According to ML-r2SCAN with HSE06 band edges, the Se_As defect in TaRuAs [F-43m, #216] (in the growth that favours it most) (remark: further charges may be stable) has an energy of defect formation with the Fermi level at the gap centre of 1.18 eV.

At the ML-r2SCAN+rVV10 level, the ML MoSSe (Se side down)/TaC (100) interface shows an unrelaxed W_sep of 0.64 J m-2.

According to ML-r2SCAN+rVV10 with HSE06 band edges, the V_S defect in InGeS3 [C2/m, #12] (remark: further charges may be stable) has an acceptor ionization energy (0/−1) of 1.27 eV.

According to ML-HSE06 hybrid DFT, Gd8GaAl7O24 [P1, #1] has an electronic dielectric constant of 3.92.

According to ML-r2SCAN meta-GGA, Zr2AgAu3Ga4 [P-4m2, #115] has a plasma energy of 4.13 eV.

At the ML-r2SCAN+rVV10 level, amorphous Ge72Sr21Al7 oxide (remark: a learned potential made the glass) shows a Young's modulus of elasticity of 61 GPa.

At the ML-r2SCAN+rVV10 with HSE06 band edges level, RuB2 (100) on a ZnSnF6 (01-12) substrate (remark: this method failed a lab check) shows an n-type barrier height of 0.73 eV.

At the ML-r2SCAN+rVV10 level, the BeInAlS4(100) surface [I-4, #82] shows an E_vac − E_VBM of 6.70 eV.